Formula  Theory  Remark  Predicted Tauc gap [eV]
amorphous Ge22Sb78  ML-r2SCAN with HSE06's shift  a learned potential made the glass; this method failed a lab check  0.29
glassy Al0.88B0.12OxNy (N/(N+O) = 0.25)  ML-r2SCAN with HSE06's shift  a learned potential made the glass; this method failed a lab check  4.96
glassy Hf0.71Si0.24Zr0.05OxNy (N/(N+O) = 0.35)  ML-r2SCAN with HSE06's shift  a learned potential made the glass; this method failed a lab check  3.77
glassy Ni53Sb10Se25Ta12  ML-r2SCAN with HSE06's shift  a learned potential made the glass; this method failed a lab check  2.36
glassy Al0.45Mg0.29Ti0.2Si0.06O1.485  ML-r2SCAN with HSE06's shift  a learned potential made the glass; this method failed a lab check  4.54
glassy Ti0.86Si0.14O2  ML-r2SCAN with HSE06's shift  a learned potential made the glass; this method failed a lab check  4.09
amorphous Ge28Te49Se23  ML-r2SCAN with HSE06's shift  a learned potential made the glass; this method failed a lab check  0.78
glassy Hf0.63Mg0.27Si0.1O1.73  ML-r2SCAN with HSE06's shift  a learned potential made the glass; this method failed a lab check  5.67